Estimates for ideal, clean interfaces

[ML-r²SCAN+rVV10] CsCl-type YbIn(111) deposited on cubic Si(100) (remark: this method failed a lab check: work of separation): work of separation = 2.2 J/m²
[ML-r²SCAN+rVV10] Os(0001) on Sc-ended ScB2(0001) (aluminium diboride structure) (remark: this method has passed no lab check, and failed one on pairs that react): work of separation = 4.68 J/m²
[ML-r²SCAN+rVV10] β-Mo2N(001) deposited on orthorhombic BeSiN2(100) (remark: this method failed a lab check: work of separation): work of separation = 2.48 J/m²
[ML-r²SCAN+rVV10] δ-Ni2Si(001) deposited on tetragonal CuBSe2(101) (remark: this method failed a lab check: work of separation): work of separation = 2.1 J/m²